Surrogate-model predictions for possibly hypothetical materials (not calculations)

With ML-PBE0, we obtain for Zn replacing Y in cubic Y2O3 in Ia-3 (remark: further charges may be stable) a trap level Et − Ev (0/−) of 1.49 eV.
Calculations on orthorhombic TiRu2P3 in Pnma with ML-r2SCAN+rVV10 yield an ωp of 2.41 eV.
Calculations on the CdSe (0001)–Sn4As3 interface with ML-r2SCAN with HSE06 band edges (remark: this method failed a lab check) yield a Schottky barrier to the conduction band of -0.11 eV.
Calculations on orthorhombic MnCo2Ti3 in Cmcm with ML-DFT-r2SCAN yield a G-modulus of 72 GPa.
With ML-DFT-r2SCAN, we obtain for crystalline Ni3Ir on amorphous HfO2 with 4.5 O/nm² between them (remark: a learned potential made the glass) a W_sep (unrelaxed) of 2.09 J/m².
Calculations on Au in Ir at 750 K with ML-DFT-r2SCAN yield a free energy of grain boundary segregation of -0.68 eV.
Calculations on MnGeRuO6 in P3 with ML-DFT-HSE06 yield a predicted E_gap of 1.02 eV.
Calculations on a dilute Al solute in As in R-3m with ML-r2SCAN+rVV10 yield an enthalpy of solution from the pure element of 0.10 eV.